Estimates for ideal, clean interfaces

Calculations on SrNbO3 (010) (Pnma)/WSi2 (001) (I4/mmm) with surrogate r2SCAN+rVV10 yield a work of separation W_sep of 2.07 J/m².
Calculations on Ir(111) on V2C(110) (ζ-Fe2N structure) with surrogate r2SCAN+rVV10 (remark: this method has passed no lab check, and failed one on pairs that react) yield a work of separation W_sep of 5.31 J/m².
With surrogate r2SCAN+rVV10, we obtain for TaSe3 (001) (P2_1/m)/Nb3S4 (10-10) (P6_3/m) a work of separation W_sep of 1.6 J/m².
Calculations on NbIr3 (110) (Pm-3m)/Sb2S3 (100) (Pnma) with surrogate r2SCAN+rVV10 (remark: this method failed a lab check: work of separation) yield a work of separation W_sep of 2.62 J/m².
Calculations on Mo3Ge (100) (Pm-3n)/Ag2O (100) (Pn-3m) with surrogate r2SCAN+rVV10 (remark: this method failed a lab check: work of separation) yield a work of separation W_sep of 3.88 J/m².
Calculations on YRh2 (100) (Fd-3m)/AgIn5Se8 (001) (P-42m) with surrogate r2SCAN+rVV10 (remark: this method failed a lab check: work of separation) yield a work of separation W_sep of 2.12 J/m².
With surrogate r2SCAN+rVV10, we obtain for Pd3Te2 (110) (Cmcm)/Ti2AlN (0001) (P6_3/mmc) a work of separation W_sep of 4.04 J/m².
With surrogate r2SCAN+rVV10, we obtain for Cu2GeTe3 (010) (Imm2)/Nb4O5 (201) (P4_2/nmc) a work of separation W_sep of 1.18 J/m².
With surrogate r2SCAN+rVV10, we obtain for Pd (111)/NiGe (011) (remark: this method has passed no lab check, and failed one on pairs that react) a work of separation W_sep of 3.36 J/m².
Calculations on Nb21S8 (100) (I4/m)/Mo3Ge (100) (Pm-3n) with surrogate r2SCAN+rVV10 yield a work of separation W_sep of 3.88 J/m².
Calculations on R-3m MgCN2(01-12) on P42/mnm MgH2(100) with surrogate r2SCAN+rVV10 yield a work of separation W_sep of 0.37 J/m².
Calculations on YbHg (111) (Pm-3m)/CaMg2As2 (10-11) (P-3m1) with surrogate r2SCAN+rVV10 (remark: this method failed a lab check: work of separation) yield a work of separation W_sep of 1.07 J/m².